A fitted model's guesses (not first-principles results):

With ML-r2SCAN, we obtain for the lithium barium aluminum nitride LiBaAl3N4 (P4_2/m, tetragonal) an electronic permittivity by r2SCAN of 5.06.
Calculations on the sodium scandium oxide NaScO2 (C2/m, monoclinic) with ML-HSE06 yield an electronic permittivity of 3.35.
With ML-r2SCAN, we obtain for Ba6P3Sb (I-42d, tetragonal) an electronic permittivity by r2SCAN of 8.2.
With ML-HSE06, we obtain for AsLaO6Pt (P312, trigonal) an electronic permittivity of 4.27.
With ML-HSE06, we obtain for Cl6CuF6Li2Pd (R-3, rhombohedral) an electronic permittivity of 4.12.
With ML-r2SCAN0, we obtain for Ba3Ga4NbO2S9 (Cm, monoclinic) an electronic permittivity of 4.45.
Calculations on the barium rhodium tantalum oxide Ba2RhTaO6 (P6_3/mmc, hexagonal) with ML-HSE06 yield an electronic permittivity of 4.96.
With ML-r2SCAN and r2SCAN+rVV10, we obtain for the mercury zinc sulfide HgZn2S3 (Cc, monoclinic) an electronic permittivity of 6.37.
With ML-r2SCAN, we obtain for GeO8Zr3 (P1, triclinic) an electronic permittivity of 4.74.
With ML-r2SCAN and r2SCAN+rVV10, we obtain for GaPS2Se2 (C2, monoclinic) an electronic permittivity of 6.01.
With ML-PBEsol+U, we obtain for the magnesium cadmium vanadium fluoride Mg4CdV3F16 (Imm2, orthorhombic) an electronic permittivity of 2.36.
With ML-HSE06, we obtain for GaN3O2P2 (Pbam, orthorhombic) an electronic permittivity of 3.66.
With ML-r2SCAN, we obtain for BeHfO3 (R-3c) an electronic permittivity of 3.92.
Calculations on GaY3O6 (P-1) with ML-r2SCAN yield an electronic permittivity by r2SCAN of 3.73.
Calculations on Ba2SnO4 (Pnma) with ML-r2SCAN yield an electronic permittivity by r2SCAN of 3.56.
Calculations on Bi4Ce4FNa5O16 (I-4, tetragonal) with ML-r2SCAN yield an electronic permittivity of 5.14.
With ML-HSE06, we obtain for the lanthanum tantalum oxide La3TaO7 (Cmcm, orthorhombic) an electronic permittivity of 4.19.
Calculations on CaGa3SiP5 (P21) with ML-r2SCAN yield an electronic permittivity of 9.4.
With ML-r2SCAN, we obtain for Ag26O34Se7 (P2, monoclinic) an electronic permittivity by r2SCAN of 5.62.
With ML-r2SCAN, we obtain for Ca2MgMoO6 (I4/m) an electronic permittivity by r2SCAN of 4.50.
With ML-r2SCAN and r2SCAN+rVV10, we obtain for MoRe3S2Se6 (P3m1, trigonal) an electronic permittivity of 12.1.
Calculations on the strontium lanthanum yttrium sulfide Sr3LaYS6 (P1, triclinic) with ML-HSE06 yield an electronic permittivity of 4.87.
Calculations on the lutetium bismuth selenide Lu5Bi3Se12 (I2_12_12_1, orthorhombic) with ML-HSE06 yield an electronic permittivity of 8.7.
Calculations on the mercury beryllium sulfide HgBe2S3 (Fdd2, orthorhombic) with ML-r2SCAN and r2SCAN+rVV10 yield an electronic permittivity of 6.05.
With ML-HSE06, we obtain for the magnesium chromium oxide MgCrO4 (I4_1/a, tetragonal) an electronic permittivity of 4.12.
With ML-HSE06, we obtain for the bismuth yttrium fluoride BiYF6 (R-3, rhombohedral) an electronic permittivity of 2.28.
Calculations on Na2O5Si2 (I4_1, tetragonal) with ML-r2SCAN yield an electronic permittivity of 2.24.
Calculations on CN2O4Rh2Si (P2_1/c, monoclinic) with ML-HSE06 yield an electronic permittivity of 4.73.
Calculations on KRaAmWO6 (F-43m) with ML-HSE06 yield an electronic permittivity of 4.52.
Calculations on the sodium lithium protactinium selenide NaLiPaSe3 (P2_1/m, monoclinic) with ML-r2SCAN yield an electronic permittivity by r2SCAN of 5.64.
With ML-r2SCAN, we obtain for Sr2Mg3S5 (Pnnm) an electronic permittivity by r2SCAN of 4.58.
Calculations on Ag4AuIn3S4Se4 (Cc, monoclinic) with ML-HSE06 yield an electronic permittivity of 8.3.